Estimates, from a fitted model

Columns: ML-estimated longitudinal sound velocity [m/s]; ML-estimated total thermal conductivity [W/(m K)]; ML-estimated linear thermal expansion coefficient [10⁻⁶ K⁻¹]; ML-estimated formation energy [eV/atom]
Zr2Pt is 4119, 9.3, 11.1, -0.83
Mg1.6Cd0.4Si0.49Sn0.5Bi0.01 (space group #225) is 5100, 2.56, 15.1, -0.20